Surrogate-model predictions

surrogate HSE06 gives the 1NN complex of the Nb_Si substitutional defect with interstitial C in diamond cubic Si (remark: shallow levels aren't counted) a thermodynamic 0/-1 level above the valence band of 0.86 eV.
surrogate HSE06 gives a complex of Sb in place of one Ga atom and a Sn atom occupying a Ga site in zinc-blende GaP a binding energy (positive if they attract) (between neutral defects) of 0.1 eV.
ML-estimated HSE06 gives the 1NN complex of the Y_In substitutional defect with the As-on-In substitution in zinc-blende InP (remark: shallow levels aren't counted) a ε(+1/0) − E_V of 0.84 eV.
ML-predicted r2SCAN gives Si_i with charge +2 in AlN in P63mc (wurtzite) a long-range migration barrier of 1.35 eV.
ML-HSE06 gives Ca substituting for Hf next to F substituting for O in HfZrO4 in Pc (an ordered alloy) (remark: shallow levels aren't counted) a E_C − ε(-1/-3) of 0.06 eV.
estimated HSE06 gives C substituting for In paired with an extra, interstitial Na atom in bixbyite In2O3 (remark: shallow levels aren't counted) a transition level above valence band (+3/+2) of 0.08 eV.
ML-predicted HSE06 gives the nearest-neighbour configuration of one Sc atom in place of a host Hf atom and an interstitial Mn atom in polar orthorhombic HfO2 in Pca21 an energy released by the reaction Sc_Hf(-1) + Mn_i(-1) → Sc_Hf–Mn_i(-2) of 0.05 eV.
estimated HSE06 gives Ni at a Zn site next to the Zn vacancy in zinc-blende ZnS (remark: shallow levels aren't counted) a ε(+1/0) − E_V of 0.18 eV.
ML-predicted HSE06 predicts that Li on Ga's site next to interstitial Co in zinc-blende GaAs (remark: shallow levels aren't counted) has a 0/-1 level relative to the VBM of 0.07 eV.
surrogate r2SCAN predicts that Br_i with charge -1 in LiTaO3 (rhombohedral) has an energy barrier for diffusion (excluding formation) of 1.07 eV.
ML-estimated HSE06 predicts that the Na_i-Si_i complex in α-quartz SiO2 has a binding energy (positive if they attract) (Na_i(+1) + Si_i(-1) → Na_i–Si_i(0)) of 1.99 eV.
ML-estimated HSE06 predicts that an O_i interstitial beside substitutional chlorine on the carbon sublattice in β-SiC has a binding energy associated with Cl_C(+2) + O_i(0) → Cl_C–O_i(+2) of 0.16 eV.
ML-HSE06 gives substitutional As on the N sublattice paired with interstitial H in bulk hexagonal BN (remark: shallow levels aren't counted) a location of ε(+1/0) above the valence band edge of 3.28 eV.
estimated HSE06 gives vanadium in an interstitial position adjacent to Cl in an interstitial position in anatase (TiO$_{2}$) a complex binding energy (Cl$_{i}$[-] + vanadium$_{i}$[+] → (Cl$_{i}$-vanadium$_{i}$)[0], energy cost of separating the pair) of 0.5 eV.
ML-HSE06 gives the Na interstitial paired with one Fe atom in an interstitial position at nearest-neighbour distance in 2H-WS2 a pair binding energy (Fe_i(+1) + Na_i(+1) → Fe_i–Na_i(+2)) of -0.37 eV.
ML-HSE06 predicts that an extra, interstitial carbon atom next to a lithium interstitial in wurtzite GaN (remark: shallow levels aren't counted) has a ε(+3/+2) − E_V of 0.63 eV.